Estimates from a network trained on simulations for possibly hypothetical materials

ML-r2SCAN with HSE06 band edges gives substitutional tungsten on the niobium site (W$_{Nb}$) in NbGaSr$_2$O$_6$ (I4/m) (remark: further charges may be stable) a (0/-) level relative to the valence band maximum of 4.41 eV. ML-r2SCAN+rVV10 with HSE06 band edges gives substitutional chlorine on the tellurium site (Cl$_{Te}$) in Rb$_3$GePTe$_7$ (P$\bar{1}$) (remark: further charges may be stable) a (0/-) level relative to the valence band maximum of 0.83 eV.